Estimated by a model fitted to DFT

compound; functional; work of separation W_sep [J m-2]
tetragonal CuAu(110) on a cubic TiN(100) substrate; ML-predicted r²SCAN+rVV10; 1.65
Pnma Cr3C2(001) on R-3 Pd20Te7(11-20); ML-predicted r²SCAN+rVV10; 3.25